These notes report only estimates from a machine-learned model of what the named methods would give, not calculations or measurements. Some random noise has been added.

Note that the ML-estimated r2SCAN interface segregation energy (lowest-energy interface site minus semiconductor bulk site) for interstitial vanadium sitting between the ScRh3 film and the Si (110) surface (remark: an idealized interface) is about -2.4 eV.
For a defect pair in ML MoSe2 with an extra nitrogen atom on the monolayer next to the aluminum adatom, the pair stabilization energy (energy saved by combining two neutral defects into a neutral complex) at the ML-estimated HSE06 level of theory is about 1.5 eV.
What does ML-estimated r²SCAN+rVV10 give for the work of separation of Ca (001) on rhenium diboride-type ReB2 (11-20) with hydrogen at a coverage of 0.50 ML between them (remark: this method has passed no lab check, and failed one on pairs that react)? about 3.0 J/m2.
The ML-estimated HSE06 value of the E_bind (neutral defects, positive = bound) for a substitutional tungsten impurity neighboring a vanadium interstitial defect in diamond-cubic germanium (Fd-3m, no. 227) is 2.1 eV.
